ML estimates for real and hypothetical materials (not first-principles results)

At the ML-r2SCAN+rVV10 with HSE06 band edges level, a face-centered cubic actinium(110) contact on cubic antiperovskite Sr₃BiN(100) (remark: this method failed a lab check) shows a Schottky barrier Φ_n of 0.14 eV. At the ML-DFT (r2SCAN) level, hexagonal Ca₂ZrIr₃ (space group P6₃/mmc, No. 194) (remark: without LO-TO splitting) shows a highest phonon wavenumber at q = 0 (without LO–TO splitting) of 253 cm-1.